# Surrogate-model predictions for possibly hypothetical materials

ThSi3Te4SO3 in P-1
functional: ML-r2SCAN and r2SCAN+rVV10
static dielectric constant: 9.4

Ga2InCrO6 in P2_1/c, No. 14
functional: ML-r2SCAN+U and HSE06
static dielectric constant: 14.0

LiTaS3 in C2/m, No. 12
functional: ML-r2SCAN and r2SCAN+rVV10
static dielectric constant: 29.2

AlSiSe in P1
functional: ML-HSEsol
static dielectric constant: 8.5

CaIn2TiO6 in R3, No. 146
functional: ML-r²SCAN
static dielectric constant: 17.5

MnFeAs4O12 in C2
functional: ML-r2SCAN+U and HSE06
static dielectric constant: 8.1

Cd2CoV2O8 in Cmce, No. 64
functional: ML-r2SCAN+U, with HSE06's ε∞
static dielectric constant: 10.8

strontium bromapatite (Sr5(PO4)3Br)
functional: ML-r²SCAN
static dielectric constant: 9.5

P3H7Se35S28N5 in P2_1/c, No. 14
functional: ML-r2SCAN+D4
static dielectric constant: 7.3

α-zinc sulphate
functional: ML-HSE06
static dielectric constant: 10.0

Pr3Hf3AlO12 in P-6m2, No. 187
functional: ML-r2SCAN+rVV10
static dielectric constant: 21.3

V2PbO6 in P4_2/mnm, No. 136
functional: ML-PBEsol+U
static dielectric constant: 111

HfAlGaO5 in Cm
functional: ML-r²SCAN
static dielectric constant: 12.9

Ba4Sr2Si3Se2S6O4 in P2_1/m, No. 11
functional: ML-r2SCAN and r2SCAN+rVV10
static dielectric constant: 10.5

Nb2Cu6P4Se7S14 in R-3m
functional: ML-r2SCAN and HSE06
static dielectric constant: 6.8

InSc7O12 in P-1
functional: ML-r²SCAN
static dielectric constant: 17.0